Machine-learning estimates, not calculations

A single K interstitial directly beside substitutional Ga on the O site in InGaZnO4 in P2/m (an ordered alloy) was studied in ML-HSE06 (remark: shallow levels aren't counted), where its transition level above valence band (+2/+1) equals 1.98 eV. Within surrogate HSE06, the nearest-neighbour configuration of As occupying one O site and the Ti-on-Si substitution in zircon, ZrSiO4 (remark: shallow levels aren't counted) is found to have a transition level above valence band (+2/+1) of 2.03 eV. Within estimated HSE06, a nearest-neighbor pair of an extra, interstitial Fe atom and Zr on the Hf site in monoclinic HfO2 in P21/c (remark: shallow levels aren't counted) is found to have a E(+2/+1) − E_VBM of 2.35 eV. Yttrium migration by the vacancy mechanism in C in Fd-3m (diamond-cubic, on C's site, paired with a vacancy of C, charge 0) was studied in ML-estimated r2SCAN, where its activation energy for migration equals 9.25 eV. Within surrogate HSE06, an extra F atom between lattice sites as a nearest neighbour of the Be_Zn substitutional defect in wurtzite ZnO in P63mc (remark: shallow levels aren't counted) is found to have a transition level above valence band (+1/0) of 0.38 eV. The 1NN complex of the Mg-on-Al substitution with C on the Al sublattice in wurtzite AlN was studied in surrogate HSE06 (remark: shallow levels aren't counted), where its ε(0/-2) referenced to the valence band edge equals 4.53 eV. A Cl_i interstitial beside substitutional Ga on the Se sublattice in zinc-blende ZnSe in F-43m was studied in surrogate HSE06, where its reaction energy gain for Ga_Se(0) + Cl_i(0) → Ga_Se–Cl_i(0) equals 1.1 eV. The first-neighbour pair formed by a single Al atom replacing Sn and the K_Sn substitutional defect in rutile SnO2 was studied in estimated HSE06, where its pair binding energy for a Fermi level at the valence band's top equals 1.32 eV.